At the ML-HSE06 hybrid DFT level, AlCdAsSe (I212121) shows a predicted band gap of 1.98 eV.

At the ML-r2SCAN meta-GGA level, CuPtRuTi(012) surface (Pmmm) shows a surface energy of 2.36 J/m².

According to ML-r²SCAN+rVV10, amorphous Si53Zr29Ni18 oxide (remark: a learned potential made the glass) has a formation energy E_f of -3.02 eV atom⁻¹.

At the ML model of a learned potential level, amorphous Ga–Sb–Se (7 at.% Ga, 8 at.% Sb and 85 at.% Se) shows a specific mass of 4.44 g/cm3.

According to an ML model of a dielectric-dependent hybrid with spin–orbit coupling, SrSnO3/BaSn0.25Ti0.75O3 on LaAlO3(001) (remark: this method failed a lab check) has a conduction band discontinuity ΔE_c (positive if higher in BaSn0.25Ti0.75O3) of -0.61 eV.

According to ML-r²SCAN+rVV10 with HSE06 band edges, cubic AgCl(100) with a rhombohedral PtTe(0001) overlayer (remark: this method failed a lab check) has a Φ_Bn of 1.56 eV.

At the ML-r2SCAN meta-GGA level, SnCrPtO6 (P42nm) shows a m_e* of 6.4 mₑ.

According to ML-r²SCAN with hybrid band edges, a-Ta0.7In0.3O2.2/Ge (remark: a learned potential made the glass; this method failed a lab check) has an electron barrier height of 1.61 eV.